Values estimated by a neural network for real and hypothetical materials (not simulated directly):

## Pt5Zn3 in No. 123
ML-r2SCAN meta-GGA results
theoretical density: 16.9 g/cm³

## Zn15GeSi16As32 in No. 82
ML-r2SCANh results
theoretical density: 4.70 g/cm³

## B13H9ClN4 in Cc
ML-r2SCAN+rVV10 results
theoretical density: 1.50 g/cm³

## La2RhPt3N2 in No. 156
ML-r2SCAN meta-GGA results
theoretical density: 11.9 g/cm³